| formula | space group | case | theory | result |
|---|---|---|---|---|
| LiMg3Y4 | #47 | (001) surface plane | ML-DFT (r2SCAN) | E_ads of OH (r2SCAN) -2.69 eV |
| AuSi3Sr2 | #191 | (0001) surface plane | ML-RPBE | H adsorption energy (RPBE) -0.52 eV |
| Al4Pd3Sr6W3 | #24 | (001) surface plane | ML-RPBE | C adsorption energy (RPBE) 2.71 eV |
| InSn4As | C2/m | (010) surface | ML-RPBE | Cl adsorption energy (RPBE) -0.56 eV |
| RuSb2Ti6 | #189 | (10-10) surface plane | an ML model of the study of adsorption in HSE06 (starting from r²SCAN's structures) | Ead of H using HSE06 -1.42 eV |
| AgB6Hf12O6Ta6 | #189 | (0001) surface plane | ML-DFT (r2SCAN) | E_ads(F) from r2SCAN -2.26 eV |
| KInS2 | R-3m | (10-14) surface | an ML model of the study of adsorption in HSE06 (starting from r²SCAN's structures) | energy of adsorption of H2O from the Heyd–Scuseria–Ernzerhof (HSE06) functional -0.62 eV |
| GdNi2 | #10 | (201) surface plane | an ML model of the study of adsorption in HSE06 (starting from r²SCAN's structures) | Ead of H using HSE06 -0.94 eV |
| CoZn2 | P4/mmm | (100) surface | an ML model of the study of adsorption in HSE06+D4 (starting from r²SCAN's structures) | HSE06-D4 Ead of H -0.58 eV |
| PbTeV | #129 | (001) surface plane | an ML model of the study of adsorption in HSE06 (starting from r²SCAN's structures) | Ead of Cl using HSE06 -0.05 eV |
| CaMgN | #166 | (0001) surface plane | ML-DFT (r2SCAN) | E_ads(C) from r2SCAN 3.35 eV |
| Ag6B2KNa | #71 | (010) surface plane | ML-DFT (r2SCAN) | E_ads(F) from r2SCAN -1.59 eV |
| Al5NbTi2 | #123 | (100) surface plane | ML-BEEF-vdW, on RPBE's structures | BEEF-vdW adsorption energy of CO -2.07 eV |
| BiC2Zr3 | #194 | (11-24) surface plane | an ML model of the study of adsorption in HSE06+D4 (starting from r²SCAN's structures) | CO adsorption energy (HSE06+D4) -2.12 eV |
| GaTi2W | #123 | (001) surface plane | ML-RPBE | O adsorption energy (RPBE) -2.34 eV |
| GeMgMn | #129 | (001) surface plane | ML-RPBE | C adsorption energy (RPBE) 3.63 eV |